{"formula": "cesium scandium zirconium nitride CsSc4Zr3N8", "sg": "R-3m, #166", "xc": "ML-r²SCAN", "heat of formation [eV atom⁻¹]": -1.86}
{"formula": "HfIr3 contact on 6H-SiC (000-1)", "xc": "ML-r²SCAN", "areal energy density of the interface [J/m²]": 1.33}
{"formula": "BaTiTeO6", "sg": "Pmc21, #26", "xc": "ML-r2SCAN+rVV10", "G-modulus [GPa]": 54}
{"formula": "Rb4B9WSeS10", "sg": "P-1, #2", "xc": "ML-r2SCAN+rVV10", "isotopically pure average lattice thermal conductivity at 300 K (r2SCAN, BTE) [W/(m K)]": 0.58}
{"formula": "GaGeAs", "sg": "Pmn21, #31", "case": "(001) slab", "xc": "ML-r2SCAN+rVV10", "IP [eV]": 4.92}
{"formula": "cadmium tantalum oxide CdTa2O5", "sg": "I41/amd, #141", "xc": "ML-r²SCAN", "estimated band-gap energy [eV]": 0.00}
{"formula": "amorphous Ge67Te33", "xc": "ML-r²SCAN", "remark": "a learned potential made the glass", "static relative permittivity εr": 27.3}
{"formula": "HfGe contact on AlGaN2 (10-10)", "xc": "ML-r2SCAN with HSE06 band edges", "remark": "this method failed a lab check", "electron injection barrier [eV]": 1.47}
{"formula": "magnesium indium tin arsenide MgIn2SnAs4", "sg": "I-42m, #121", "case": "O substituting for As (OAs)", "xc": "ML-r2SCAN+rVV10 with HSE06 band edges", "remark": "further charges may be stable", "(0/-) defect level above the top of the valence band [eV]": 0.71}
{"formula": "strontium lanthanum oxide Sr29La2O32", "sg": "Cmmm, #65", "case": "(131) slab", "xc": "ML-r²SCAN", "IP [eV]": 3.52}
{"formula": "PbSe (100) covered by Au (111)", "xc": "ML-r2SCAN+rVV10 with HSE06 band edges", "remark": "this method failed a lab check", "electron injection barrier [eV]": -0.01}
{"formula": "barium strontium tungsten nitride Ba7Sr5W4N16", "sg": "P21, #4", "xc": "ML-HSE06", "electronic part of the relative permittivity (εel)": 4.74}
{"formula": "Ca2PrSi2B2Rh2C", "sg": "P4mm, #99", "xc": "ML-HSE06", "remark": "4f levels left out", "estimated band-gap energy [eV]": 0.00}
{"formula": "calcium rhodium niobium oxide Ca2RhNbO6", "sg": "I4/m, #87", "case": "vacant Rh site (VRh), growth conditions most conducive to defect formation", "xc": "ML-r2SCAN with HSE06 band edges", "remark": "further charges may be stable", "formation energy with the Fermi level at midgap [eV]": 1.31}
{"formula": "ZrS(SeS3)", "sg": "Pnma", "xc": "ML-r2SCAN+D4", "estimated band-gap energy [eV]": 1.21}
{"formula": "ScRu contact on N-terminated diamond (100)", "xc": "ML-r²SCAN", "areal energy density of the interface [J/m²]": 1.37}
{"formula": "Si with an amorphous Sm0.5Zr0.5O1.5N0.17 overlayer", "xc": "ML-r2SCAN with hybrid band edges", "remark": "a learned potential made the glass; this method failed a lab check; 4f levels left out", "conduction-band offset ΔEc (Sm0.5Zr0.5O1.5N0.17 relative to Si) [eV]": 1.37}
{"formula": "Sn2Ge2SbAs3", "sg": "C2, #5", "case": "vacant Sb site (VSb), growth conditions most conducive to defect formation", "xc": "ML-r2SCAN with HSE06 band edges", "remark": "further charges may be stable", "formation energy with the Fermi level at midgap [eV]": 1.51}
{"formula": "zirconium copper silicide Zr2CuSi", "sg": "I4/mmm, #139", "xc": "ML-r²SCAN", "plasma frequency ωp [eV]": 3.81}
{"formula": "bismuth zirconium tin selenide Bi7ZrSn8Se16", "sg": "C2/m, #12", "xc": "ML-HSE06", "estimated band-gap energy [eV]": 0.00}
{"formula": "TiN (001)/HfC (001)", "xc": "ML-r2SCAN+rVV10", "remark": "this method failed a lab check", "interfacial work of separation [J/m²]": 1.37}
{"formula": "scandium ruthenium vanadium oxide Sc8RuV7O32", "sg": "C2, #5", "xc": "ML-r²SCAN", "me* [mₑ]": 10.5}
{"formula": "Co (0001)/CdF2 (110)", "xc": "ML-r2SCAN+rVV10", "remark": "this method failed a lab check", "interfacial work of separation [J/m²]": 1.23}
{"formula": "Dy-Mg-Mn compound Dy4MgMn", "sg": "I-4m2, #119", "xc": "ML-r²SCAN", "G-modulus [GPa]": 24.7}